AlMgOP (Cmc21), (1 0 0) surface | an ML model of the study of adsorption in HSE06 (starting from r2SCAN's structures) | E_ads(F) from HSE06: -0.93 eV
TaSn2 (P6222), (0001) surface | an ML model of the study of adsorption in HSE06 (starting from r2SCAN's structures) | E_ads(C) from HSE06: 2.04 eV